ML estimates for possibly hypothetical materials:

ML-r2SCAN+rVV10 run on monoclinic Sr2AlGeP [P21/m], evaluated at temperature T = 300 K finished: lattice thermal conductivity along the c axis = 1.60 W/mK